{"formula": "SrCaBeAs2", "sg": "Cmc21", "xc": "ML-DFT-HSE06", "electronic permittivity": 8}
{"formula": "orthorhombic Al6LaO12Y", "sg": "Pbcn, no. 60", "xc": "ML-DFT-HSE06", "electronic permittivity": 3.2}